Approximate values from a learned model for materials that may not exist.

LaPO4(001) with a Pt(001) overlayer; ML-r2SCAN+rVV10 with HSE06 band edges; n-type Schottky barrier 4.2 eV
SrO-terminated SrTiO3(001) with an Ir(111) overlayer; ML-r2SCAN+rVV10 with HSE06 band edges; n-type Schottky barrier 1.8 eV
α-silicon nitride-type Si3N4(10−10) with a Pd(111) overlayer; ML-r2SCAN+rVV10 with HSE06 band edges; n-type Schottky barrier 4.4 eV
Ga(010) on ZrO2-ended BaZrO3(001) (cubic perovskite structure); ML-r2SCAN+rVV10 with HSE06 band edges; n-type Schottky barrier 1.5 eV
ZrSiO4(100) with a Co(0001) overlayer; ML-r2SCAN+rVV10 with HSE06 band edges; n-type Schottky barrier 2.1 eV
LiYF4(112) with a Sn(100) overlayer; ML-r2SCAN+rVV10 with HSE06 band edges; n-type Schottky barrier 4.0 eV
Sr-terminated SrZrO3(101) with a Fe(110) overlayer; ML-r2SCAN+rVV10 with HSE06 band edges; n-type Schottky barrier 1.3 eV
TeO2(100) with a Cu(111) overlayer; ML-r2SCAN+rVV10 with HSE06 band edges; n-type Schottky barrier 1.7 eV
NaTaO3(010) with a Pt3Sn(111) overlayer; ML-r2SCAN+rVV10 with HSE06 band edges; n-type Schottky barrier 0.9 eV
In(101) on BaO(110) (rock salt structure); ML-r2SCAN+rVV10 with HSE06 band edges; n-type Schottky barrier 0.4 eV
YOF(0001) with a Cu3Au(111) overlayer; ML-r2SCAN+rVV10 with HSE06 band edges; n-type Schottky barrier 3.5 eV
WO3(−101) with a Ti(0001) overlayer; ML-r2SCAN+rVV10 with HSE06 band edges; n-type Schottky barrier 0.0 eV
CeO2(111) with a Ni(111) overlayer; ML-r2SCAN+rVV10 with HSE06 band edges; n-type Schottky barrier 0.8 eV
SrO-terminated SrTiO3(001) with an Os(0001) overlayer; ML-r2SCAN+rVV10 with HSE06 band edges; n-type Schottky barrier 1.7 eV
ZrSiO4(101) with a La(111) overlayer; ML-r2SCAN+rVV10 with HSE06 band edges; n-type Schottky barrier 1.7 eV
W(110) on PbO(001) (litharge structure); ML-r2SCAN+rVV10 with HSE06 band edges; n-type Schottky barrier 0.6 eV
β-gallia-type Ga2O3(100) with a Rh(001) overlayer; ML-r2SCAN+rVV10 with HSE06 band edges; n-type Schottky barrier 0.7 eV
CaCO3(10−14) with a Cu(111) overlayer; ML-r2SCAN+rVV10 with HSE06 band edges; n-type Schottky barrier 3.7 eV
CuAlO2(01−12) with a TiN(001) overlayer; ML-r2SCAN+rVV10 with HSE06 band edges; n-type Schottky barrier 1.0 eV
Ta2O5(100) with a Sb(0001) overlayer; ML-r2SCAN+rVV10 with HSE06 band edges; n-type Schottky barrier 0.6 eV
HfSiO4(101) with a TiAl(101) overlayer; ML-r2SCAN+rVV10 with HSE06 band edges; n-type Schottky barrier 2.8 eV
Ag(111) on Li3PO4(110) (lithiophosphate structure); ML-r2SCAN+rVV10 with HSE06 band edges; n-type Schottky barrier 4.9 eV
KBr(001) with a Sb(0001) overlayer; ML-r2SCAN+rVV10 with HSE06 band edges; n-type Schottky barrier 3.1 eV
polar orthorhombic hafnia-type ZrO2(110) with a CuZn(110) overlayer; ML-r2SCAN+rVV10 with HSE06 band edges; n-type Schottky barrier 2.0 eV